{"formula": "Y6Rh2Au", "sg": "Immm", "xc": "ML-r2SCAN", "bulk modulus K [GPa]": 67}
{"formula": "Mn3Al10Fe2Cu5Pt8", "sg": "P4/mmm", "xc": "ML-r2SCAN", "unscreened plasma frequency [eV]": 4.0}
{"formula": "amorphous Ga18Ge29Sb8Te45", "xc": "ML-r2SCAN+D3", "remark": "a learned potential made the glass", "formation energy per atom [eV per atom]": -0.1}
{"formula": "trigonal TaMgBi2", "sg": "No. 164", "case": "(10-10) surface", "xc": "ML-r2SCAN", "E_vac − E_F [eV]": 4.3}
{"formula": "tetragonal Pb4ThHf3O12", "sg": "No. 107", "case": "Cr_Th", "xc": "ML-r2SCAN with HSE06 band edges", "remark": "further charges may be stable", "trap level E_t − E_v (0/-1) [eV]": 1.2}
{"formula": "amorphous Ge18Sb3Te40S39", "xc": "ML-r2SCAN with HSE06's shift", "remark": "a learned potential made the glass; this method failed a lab check", "estimated Tauc gap [eV]": 1.0}
{"formula": "monoclinic ordered Ba0.25Sr1.75NbInO6", "sg": "No. 12", "case": "(201) surface", "xc": "an ML model of the study of adsorption in HSE06 (starting from r2SCAN's structures)", "ΔE_F* (HSE06) [eV]": 0.0}
{"formula": "YCrO3(110)/trigonal SiO2(10-10)", "xc": "ML-r2SCAN+rVV10 with HSE06 band edges", "VBM of YCrO3 relative to SiO2 [eV]": 2.2}